# Estimates from a network trained on simulations for known or invented materials (not simulated directly)

1. Co₈Mn₅Sc₃Hf₁₆ (Cmcm): ML-r²SCAN Fermi-level spin polarization magnitude 0.5 %
2. Al₂SiO₅ (P1̄): ML-r2SCAN shifted to the HSE06 gap n(0) 1.68
3. Zn₂In₃ (P4/mbm): ML-r²SCAN imaginary part of the interband dielectric function at 1 eV 79
4. (101̄0)-oriented AlFeLa₃Te₇ surface (P6₃): ML-r²SCAN predicted forbidden gap width at the crystal surface 0.61 eV
5. amorphous N₂₆Ti₂₂Mg₁₄B₃₈: ML-r²SCAN (remark: a learned potential made the glass) average bond distance 2.316 Å
6. BaY2Te4 (Pnma): ML-r2SCAN+rVV10 and r2SCAN electron polaron effective mass 0.53 m_e
7. MgV₂O₆(001)/PbF₂(111) heterojunction: ML-r2SCAN+rVV10 with HSE06 band edges CBO (MgV₂O₆ relative to PbF₂) -1.31 eV
8. Y3MgN3 (Pmma): ML-r2SCAN+rVV10 elastic stiffness constant C66 92.9 GPa
9. Si40C39 (I-4): ML-r²SCAN Debye temperature from the first moment of the phonon density of states 1148 K
10. SnRb₂Br₂F₄ (Fmmm): ML-r2SCAN+U shifted to the HSE06 gap photon energy at which the direct absorption coefficient reaches 1 μm⁻¹ 5.09 eV
11. MgN₂ (I4/mmm): ML-r2SCAN+rVV10 electronic DOS g(E_F) 0.128 per eV per atom
12. C₄H₈BrN₅ (P1̄): ML-r²SCAN r2SCAN E_g w/o SOC 3.71 eV